ML estimates for possibly hypothetical materials (not simulated directly)

[ML-r²SCAN+rVV10] KAuHfTe3 (potassium gold hafnium telluride) [P21/m]: hole mass = 0.45 m_0
[ML-r2SCAN meta-GGA] Zr6OCl [R32]: plasma energy = 1.73 eV
[ML-r²SCAN, quasi-harmonic to first order] ordered Hf0.5Zr0.5Au [P4mm]: αV/3 at 300 K (r2SCAN) = 9.5 ×10⁻⁶ K⁻¹
[ML-r2SCAN meta-GGA] Nb2WFe [Fm-3m], (331) surface: E_surf = 2.80 J m⁻²
[ML-HSE06 + SOC] Zn0.9375Cd0.0625Te/Hg0.5625Zn0.4375S0.375Te0.625 on GaSb(110) (remark: this method failed a lab check): CBO (Hg0.5625Zn0.4375S0.375Te0.625 relative to Zn0.9375Cd0.0625Te) = -1.35 eV
[ML-HSE06, on the structure from r²SCAN] La4Ga2O9 [P21/c]: clamped-ion dielectric permittivity ε(∞) = 3.58
[ML-r²SCAN+rVV10] Li3CaY3Te7 (lithium calcium yttrium telluride) [R3m]: B0 = 34.7 GPa
[ML-evGW0] Mg8Sr4Zn3SnS16 [P21/c]: predicted Eg = 3.46 eV
[ML-r2SCAN meta-GGA] BaHo2ZnO5 (barium holmium zinc oxide) [Pnma]: shear elastic modulus = 72 GPa
[ML-r²SCAN+rVV10] Tl(0001)–1L MoSSe (S side down) interface: work of adhesion W_adh for rigid separation = 0.53 J m⁻²
[ML-r2SCAN meta-GGA] CuCa2WO6 (copper calcium tungsten oxide) [P321], Cu–Ca antisite pair, charge: 0: E_f (close antisite pair) = 1.41 eV
[ML-r2SCAN meta-GGA] CoMg6Se7 (cobalt magnesium selenide) [P21]: r2SCAN high-frequency relative permittivity = 4.66